## SrAg2SnS4 [I222, orthorhombic], at 300 kelvin
ML-r2SCAN results
lattice thermal conductivity: 0.6 W/(m K)

## Zr8Ta4MnP9Ru2 [Pm, monoclinic]
ML-r2SCAN results
permittivity at 633 nm (ε1): 3

## Sr3Ni2TiPd9 [P-3m1, trigonal]
ML-r2SCAN+U results
spin polarisation at Fermi level: -39 %

## Y3PdMg3Ge2 [P-62m, hexagonal]
ML-r2SCAN results
reflectance (650 nm): 50 %